Machine-learning estimates for known or invented materials (not calculations).

We ran ML-r2SCAN shifted to the HSE06 gap on LaErCuAgS4 [Pmc2_1] and found that its threshold energy for direct absorption of 10 per micrometer is 3.21 eV. We ran ML-r2SCAN+U shifted to the HSE06 gap on Li5Cr3F14 [Pnnm] and found that its threshold energy for direct absorption of 10 per micrometer is 7.31 eV. When laurionite-type barium hydroxide iodide is calculated with ML-r2SCAN shifted to the HSE06 gap, the threshold energy for direct absorption of 10 per micrometer is 5.87 eV. We ran ML-r2SCAN shifted to the HSE06 gap on CdAl2Se2O2 [C2] and found that its threshold energy for direct absorption of 10 per micrometer is 4.13 eV. We ran ML-r2SCAN+U shifted to the HSE06 gap on BeNiP2O7 [Ibca] and found that its threshold energy for direct absorption of 10 per micrometer is 6.69 eV. We ran ML-r2SCAN shifted to the HSE06 gap on Nd2MoO4(SeO3)2 [P-1] and found that its threshold energy for direct absorption of 10 per micrometer is 4.97 eV. We ran ML-r2SCAN+rVV10 shifted to the HSE06 gap on Rb2KLaCl6 [P2_1/c] and found that its threshold energy for direct absorption of 10 per micrometer is 7.08 eV. We ran ML-r2SCAN+rVV10 shifted to the HSE06 gap on O10H8N2S [C2] and found that its threshold energy for direct absorption of 10 per micrometer is 6.88 eV. We ran ML-r2SCAN+rVV10 shifted to the HSE06 gap on RaAl2B2H16 [Cc] and found that its threshold energy for direct absorption of 10 per micrometer is 6.37 eV. We ran ML-r2SCAN+U shifted to the HSE06 gap on CoGa4B2O10 [P1] and found that its threshold energy for direct absorption of 10 per micrometer is 6.22 eV. We ran ML-r2SCAN shifted to the HSE06 gap on Ca5Sc2P6 [P-1] and found that its threshold energy for direct absorption of 10 per micrometer is 2.20 eV. When Bi2CuGaSe5 [Cmc2_1] is calculated with ML-r2SCAN+rVV10 shifted to the HSE06 gap, the threshold energy for direct absorption of 10 per micrometer is 2.06 eV. We ran ML-r2SCAN shifted to the HSE06 gap on CaV2Ge2F12 [C2/c] and found that its threshold energy for direct absorption of 10 per micrometer is 5.23 eV. When C7H5Cl2NO [P2_12_12_1] is calculated with ML-r2SCAN+rVV10 shifted to the HSE06 gap, the threshold energy for direct absorption of 10 per micrometer is 4.72 eV. We ran ML-r2SCAN shifted to the HSE06 gap on ZnPd(ScO3)2 [R-3] and found that its threshold energy for direct absorption of 10 per micrometer is 3.56 eV. When YCrZrO6 [Cc] is calculated with ML-r2SCAN+U shifted to the HSE06 gap, the threshold energy for direct absorption of 10 per micrometer is 2.31 eV. We ran ML-r2SCAN shifted to the HSE06 gap on silver aluminate (AgAlO2) [Cc] and found that its threshold energy for direct absorption of 10 per micrometer is 4.45 eV. We ran ML-r2SCAN shifted to the HSE06 gap on ordered Ca0.2Sr0.8F2 [R32] and found that its threshold energy for direct absorption of 10 per micrometer is 9.83 eV. We ran ML-r2SCAN shifted to the HSE06 gap on Ca2SiO3Br2 [I4/m] and found that its threshold energy for direct absorption of 10 per micrometer is 6.86 eV. We ran ML-r2SCAN shifted to the HSE06 gap on BaMgP14 [Pnma] and found that its threshold energy for direct absorption of 10 per micrometer is 2.61 eV. When CaTiS3 [Pnma] is calculated with ML-r2SCAN shifted to the HSE06 gap, the threshold energy for direct absorption of 10 per micrometer is 1.62 eV. We ran ML-r2SCAN shifted to the HSE06 gap on LaMg4Al2AgTe9 [C2/c] and found that its threshold energy for direct absorption of 10 per micrometer is 2.96 eV. We ran ML-r2SCAN shifted to the HSE06 gap on GdTa3O9 [Pnma] and found that its threshold energy for direct absorption of 10 per micrometer is 5.26 eV. We ran ML-r2SCAN shifted to the HSE06 gap on Ba3TiMoO8 [R3m] and found that its threshold energy for direct absorption of 10 per micrometer is 5.01 eV.